Ta2GeTe3 (Imm2), neutral Ta vacancy, Ta-rich
functional: ML-DFT-r2SCAN
formation enthalpy: 1.98 eV

cubic yttrium aluminum oxide (YAlO3) (#221), neutral point defect Vac_O, oxygen-rich environment
functional: ML-DFT-r2SCAN
formation enthalpy: 6.44 eV

tetragonal ZnIn2S2O2 (#82), neutral point defect Vac_Zn, zinc-rich environment
functional: ML-DFT-r2SCAN
formation enthalpy: 4.68 eV

orthorhombic Hf-In compound HfIn (#63), neutral point defect Vac_Hf, hafnium-rich environment
functional: ML-DFT-r2SCAN
formation enthalpy: 1.75 eV

tetragonal zirconium tin oxide (ZrSn3O8) (#89), neutral point defect Vac_Sn, tin-rich environment
functional: ML-DFT-r2SCAN
formation enthalpy: 11.28 eV

Rb2CuNiTe4 (Fddd), neutral Cu vacancy, Cu-rich
functional: ML-r²SCAN+rVV10
formation enthalpy: 0.70 eV

NdNi4Ag (F-43m), neutral Ni vacancy, Ni-rich
functional: ML-DFT-r2SCAN
formation enthalpy: 0.80 eV

rhombohedral silver iridium oxide (Ag8Ir8O27) (#160), neutral point defect Vac_O, oxygen-rich environment
functional: ML-DFT-r2SCAN
formation enthalpy: 0.20 eV

Zr5Sn2C3 (R-3m), neutral C vacancy, C-rich
functional: ML-DFT-r2SCAN
formation enthalpy: 3.02 eV

Ca2Cd3Cu10Ge5Te20 (Pmn21), neutral Cu vacancy, Cu-rich
functional: ML-DFT-r2SCAN
formation enthalpy: 0.09 eV

tetragonal calcium indium nitride (Ca3In2N3) (#139), neutral point defect Vac_N, nitrogen-rich environment
functional: ML-DFT-r2SCAN
formation enthalpy: 0.48 eV

monoclinic Co-Zn compound Co3Zn (#5), neutral point defect Vac_Co, cobalt-rich environment
functional: ML-DFT-r2SCAN
formation enthalpy: 1.19 eV